ML-QSGW gives CuCa2InSe4 (Cm) a predicted E_gap of 1.58 eV.
ML-HSE gives PdMo2O8 (Pnnm, #58) a predicted E_gap of 2.22 eV.
ML-HSE gives Zn3(AsO4)2 (C2/c, #15) a predicted E_gap of 4.47 eV.
ML-HSE predicts that C19H17N (P21) has a predicted E_gap of 3.80 eV.
ML-HSE predicts that C4H12Cl4Se2Te (P21/c, #14) has a predicted E_gap of 2.86 eV.
ML-DD-r2SCANH with spin-orbit coupling predicts that NbSbO5 (C2, #5) has a predicted E_gap of 4.66 eV.
ML-HSE gives Na3UCl7 (P1, #1) a predicted E_gap of 3.21 eV.
ML-HSE gives BaSrYNbO6 (F-43m, #216) a predicted E_gap of 4.44 eV.
ML-HSE predicts that Rb3Nd3P2S3Br12 (I4122) (remark: 4f levels left out) has a predicted E_gap of 3.44 eV.
ML-HSE predicts that ZnHf2F10 (C2/c, #15) has a predicted E_gap of 8.59 eV.
ML-HSE predicts that Cu8Ni3Pd8Au (R-3m, #166) has a predicted E_gap of 0.00 eV.
ML-HSE gives Am2SnS5 (Pbam) a predicted E_gap of 0.11 eV.
ML-HSE predicts that Rb3AsTeS3 (P3, #143) has a predicted E_gap of 2.67 eV.
ML-HSE predicts that C4H14Br2N2O (C2/c, #15) has a predicted E_gap of 5.92 eV.
ML-HSE gives NaC2N4H3 (P21/c, #14) a predicted E_gap of 5.57 eV.
ML-HSE predicts that Na3Ba2InBiSb2 (Amm2) has a predicted E_gap of 0.08 eV.